Neural-network predictions for possibly hypothetical materials.

* Al2GeO4F2 in Pnma, Au on O's site, in the growth that favours it most: ML-r2SCAN with HSE06 band edges (remark: further charges may be stable) E_form (EF at midgap) 4.20 eV
* Al₃Ni₄ in I4̄3d, #220: ML-r²SCAN shear modulus μ 64 GPa
* RbUO₁₁N₃ in R3̄c, #167: ML-GW (G0W0 from r2SCAN) predicted VBM–CBM gap 6.73 eV
* Ca₅Si₂N₆ in C2/m, #12, H interstitial (Hᵢ), defect formation energy minimized over growth conditions: ML-r2SCAN with HSE06 band edges (remark: further charges may be stable) E_form (EF at midgap) 1.00 eV
* CaS(100) [Fm3̄m]/CaF₂(110) [Fm3̄m]: ML-r2SCAN+rVV10 with HSE06 band edges barrier height for holes going from CaS to CaF₂ 4.81 eV
* ReMg₃ThCsN₆ in P2₁/m, #11: ML-r²SCAN high-frequency dielectric constant ε∞ 5.13
* S-Ga-Sb-Ge glass (13 at.% Ga, 8 at.% Sb and 7 at.% Ge, balance S): an ML model of a learned potential specific mass 2.94 g/cm3
* Bi₂Cs₃Cl₆Br₃ (0001) surface in P3̄m1, #164: ML-r2SCAN+rVV10 surface energy γ 0.14 J/m2